Surrogate-model predictions

According to ML-predicted r2SCAN+rVV10, rhombohedral Ti₂O₃(0001) on a trigonal PtSe₂(0001) substrate has a work of separation W_sep of 1.55 J/m2. At the ML-predicted r2SCAN+rVV10 level, pyrite-type PdAs₂(110) on a cubic SnF₃(110) substrate (remark: this method failed a lab check: work of separation) shows a work of separation W_sep of 0.55 J/m2. At the ML-predicted r2SCAN+rVV10 level, Pm-3m YbIn(100) on R-3m Ge4As2Te7(0001) (remark: this method failed a lab check: work of separation) shows a work of separation W_sep of 1.65 J/m2. At the ML-predicted r2SCAN+rVV10 level, γ-Ni(111) on an orthorhombic Ba₂ZnBi₂(011) substrate (remark: this method failed a lab check: work of separation) shows a work of separation W_sep of 1.76 J/m2. At the ML-predicted r2SCAN+rVV10 level, hexagonal MnBi(101̄0) on a hexagonal Sr(0001) substrate shows a work of separation W_sep of 1.44 J/m2. According to ML-predicted r2SCAN+rVV10, cubic HfRu(111) on a rhombohedral NaLuS₂(101̄4) substrate (remark: this method failed a lab check: work of separation) has a work of separation W_sep of 1.81 J/m2. At the ML-predicted r2SCAN+rVV10 level, a Re(0001) coating on Nb₂C(011̄2) (remark: this method has passed no lab check, and failed one on pairs that react) shows a work of separation W_sep of 4.08 J/m2. At the ML-predicted r2SCAN+rVV10 level, I4/mmm In(001) on R-3m KTbS2(10-14) (remark: this method failed a lab check: work of separation) shows a work of separation W_sep of 0.52 J/m2. According to ML-predicted r2SCAN+rVV10, R-3m Sr3P2O8(0001) on P42/mnm NiF2(101) has a work of separation W_sep of 0.64 J/m2. According to ML-predicted r2SCAN+rVV10, cubic MgAu(110) on a rhombohedral KHoS₂(101̄4) substrate (remark: this method failed a lab check: work of separation) has a work of separation W_sep of 0.82 J/m2. At the ML-predicted r2SCAN+rVV10 level, cubic HfN(100) on a cubic Ir(110) substrate shows a work of separation W_sep of 3.95 J/m2. At the ML-predicted r2SCAN+rVV10 level, zircon-type ZrSiO₄(110) on a tetragonal MgF₂(100) substrate shows a work of separation W_sep of 1.97 J/m2. At the ML-predicted r2SCAN+rVV10 level, cubic ZrB₁₂(100) on an orthorhombic Ni₃B(011) substrate shows a work of separation W_sep of 4.33 J/m2. At the ML-predicted r2SCAN+rVV10 level, body-centered cubic Mo(110) on a rhombohedral RbHoSe₂(101̄4) substrate (remark: this method failed a lab check: work of separation) shows a work of separation W_sep of 1.41 J/m2. According to ML-predicted r2SCAN+rVV10, orthorhombic GeSe(100) on a tetragonal Cu₂HgSiTe₄(110) substrate has a work of separation W_sep of 0.36 J/m2. At the ML-predicted r2SCAN+rVV10 level, Fm-3m Xe(100) on Fm-3m MnO(100) shows a work of separation W_sep of 0.32 J/m2. At the ML-predicted r2SCAN+rVV10 level, cubic SiGe(110) on a β-Li₃Sb(110) substrate shows a work of separation W_sep of 1.28 J/m2. At the ML-predicted r2SCAN+rVV10 level, P63/mmc Tc(10-11) on Im-3m Mo(110) shows a work of separation W_sep of 5.58 J/m2. At the ML-predicted r2SCAN+rVV10 level, A15 W(100) on a cubic Cu₃Au(100) substrate shows a work of separation W_sep of 4.84 J/m2. According to ML-predicted r2SCAN+rVV10, Fd-3m Ge(111) on F-43m GaAs(111)A has a work of separation W_sep of 1.51 J/m2. At the ML-predicted r2SCAN+rVV10 level, cubic Ca₃BiN(110) on an anti-K2NiF4-type Ca₄Bi₂O(001) substrate shows a work of separation W_sep of 0.58 J/m2. According to ML-predicted r2SCAN+rVV10, orthorhombic ZrSi(010) on an orthorhombic LaRh(001) substrate has a work of separation W_sep of 2.53 J/m2. At the ML-predicted r2SCAN+rVV10 level, orthorhombic Pd₃B(001) on a trigonal MgCl₂(0001) substrate (remark: this method failed a lab check: work of separation) shows a work of separation W_sep of 0.3 J/m2. At the ML-predicted r2SCAN+rVV10 level, tetragonal CuAu(110) on a cubic Cu₃Au(111) substrate shows a work of separation W_sep of 2.88 J/m2.